Predictions of a model fitted to DFT for possibly hypothetical materials.

ML-r2SCAN+rVV10 with HSE06 band edges run on cubic ZnGa2O4(100) on tetragonal Ba2HfS4(001) finished: hole barrier from the film into the substrate = -2.0 eV
ML-r2SCAN+rVV10 with HSE06 band edges run on Pna21 ZnGeN2(010) on Fm-3m LiH(100) finished: hole barrier from the film into the substrate = 0.5 eV
ML-r2SCAN+rVV10 with HSE06 band edges run on tetragonal SrO2(001) on fergusonite GdNbO4(010) (remark: 4f levels left out) finished: hole barrier from the film into the substrate = 1.6 eV
ML-r2SCAN+rVV10 with HSE06 band edges run on Fm-3m NaF(100) on Pnma GeS(100) finished: hole barrier from the film into the substrate = -3.6 eV
ML-r2SCAN+rVV10 with HSE06 band edges run on cubic MgSe(100) on rhombohedral BaSnF6(01-12) finished: hole barrier from the film into the substrate = 5.8 eV
ML-r2SCAN+rVV10 with HSE06 band edges run on tetragonal Cu2ZnSiTe4(001) on cuprite Cu2O(110) finished: hole barrier from the film into the substrate = 0.3 eV
ML-r2SCAN+rVV10 with HSE06 band edges run on tetragonal LaOBr(001) on half-Heusler NbFeSb(110) finished: hole barrier from the film into the substrate = -3.5 eV
ML-r2SCAN+rVV10 with HSE06 band edges run on trigonal BaMg2Sb2(10-11) on cubic KCl(100), coincidence cell 3 finished: hole barrier from the film into the substrate = 4.5 eV
ML-r2SCAN+rVV10 with HSE06 band edges run on orthorhombic YFeO3(001) on trigonal BaZnO2(01-12) finished: hole barrier from the film into the substrate = 0.1 eV
ML-r2SCAN+rVV10 with HSE06 band edges run on rock-salt CdO(100) on rhombohedral BaTiO3(11-20) finished: hole barrier from the film into the substrate = 0.5 eV
ML-r2SCAN+rVV10 with HSE06 band edges run on orthorhombic HfGeTe4(010) on orthorhombic Sr3Ti2O7(100) finished: hole barrier from the film into the substrate = 1.1 eV
ML-r2SCAN+rVV10 with HSE06 band edges run on Fd-3m ZnAl2O4(100) on F-43m NbFeSb(110) finished: hole barrier from the film into the substrate = -3.5 eV